# Approximate values from a learned model for materials that may not exist

When SrFe<sub>2</sub>Ge<sub>2</sub> in I4/mmm is calculated with ML-DFT (r2SCAN), the optical dielectric constant (real part, 633 nm) is 4.0.
When La<sub>3</sub>YAg<sub>4</sub> in P4/mmm is calculated with ML-DFT (r2SCAN), the optical dielectric constant (real part, 633 nm) is -3.4.
We ran ML-DFT (r2SCAN) on Ba<sub>2</sub>CaGe<sub>2</sub>N<sub>2</sub> in P2<sub>1</sub>/m and found that its optical dielectric constant (real part, 633 nm) is 9.0.
When Ti2NiIr2 in Cmc21 is calculated with ML-DFT (r2SCAN), the optical dielectric constant (real part, 633 nm) is 10.8.
We ran ML-DFT (r2SCAN) on MgIn<sub>3</sub>Si<sub>5</sub>Se in Pmmm and found that its optical dielectric constant (real part, 633 nm) is 11.2.
When MgSc<sub>7</sub>Nb<sub>6</sub>FeBi in Pm-3 is calculated with ML-DFT (r2SCAN), the optical dielectric constant (real part, 633 nm) is -3.6.
When Cr2Si3 in P4mm is calculated with ML-DFT (r2SCAN), the optical dielectric constant (real part, 633 nm) is 16.3.
We ran ML-DFT (r2SCAN) on Ba<sub>4</sub>ScAlGa<sub>3</sub>Co<sub>5</sub> in P3m1 and found that its optical dielectric constant (real part, 633 nm) is -0.9.
We ran ML-DFT (r2SCAN) on ZnCuNiAu6 in Pmmm and found that its optical dielectric constant (real part, 633 nm) is -11.5.
When BiIrMg2 in I-42m is calculated with ML-DFT (r2SCAN), the optical dielectric constant (real part, 633 nm) is 1.9.
When Ba3Cu2Ni2 in P4/mmm is calculated with ML-DFT (r2SCAN), the optical dielectric constant (real part, 633 nm) is -1.6.
When CaMg<sub>2</sub> in Fd-3m is calculated with ML-DFT (r2SCAN), the optical dielectric constant (real part, 633 nm) is -14.6.
We ran ML-DFT (r2SCAN) on InAs<sub>4</sub>Pt in C2/m and found that its optical dielectric constant (real part, 633 nm) is 9.4.
We ran ML-DFT (r2SCAN) on Ba<sub>3</sub>Rh<sub>4</sub>Sn<sub>4</sub> in Immm and found that its optical dielectric constant (real part, 633 nm) is -3.0.
We ran ML-DFT (r2SCAN) on SrAu4Fe in Cmcm and found that its optical dielectric constant (real part, 633 nm) is -9.4.
When Dy<sub>5</sub>NiPb<sub>3</sub> in P6<sub>3</sub>/mcm is calculated with ML-DFT (r2SCAN), the optical dielectric constant (real part, 633 nm) is 3.7.
We ran ML-DFT (r2SCAN) on Ca<sub>3</sub>Co<sub>2</sub>Si<sub>2</sub> in C2/m and found that its optical dielectric constant (real part, 633 nm) is 1.0.
When Am<sub>2</sub>O<sub>2</sub>Te in I4/mmm is calculated with ML-DFT (r2SCAN), the optical dielectric constant (real part, 633 nm) is 4.1.
When ScPt<sub>2</sub>Zn<sub>2</sub>Ga<sub>2</sub> in R-3m is calculated with ML-DFT (r2SCAN), the optical dielectric constant (real part, 633 nm) is -4.2.
We ran ML-DFT (r2SCAN) on Sc<sub>4</sub>InSe<sub>6</sub> in Cmcm and found that its optical dielectric constant (real part, 633 nm) is 8.6.
When Ag<sub>3</sub>Al in P4/mmm is calculated with ML-DFT (r2SCAN), the optical dielectric constant (real part, 633 nm) is -15.2.
When AuSc<sub>4</sub>S<sub>8</sub> in F-43m is calculated with ML-DFT (r2SCAN), the optical dielectric constant (real part, 633 nm) is 6.6.
When CuPtAl4 in Cmcm is calculated with ML-DFT (r2SCAN), the optical dielectric constant (real part, 633 nm) is -6.4.
When Ca<sub>2</sub>MnCuO<sub>6</sub> in Fm-3m is calculated with ML-r²SCAN+U, the optical dielectric constant (real part, 633 nm) is 3.6.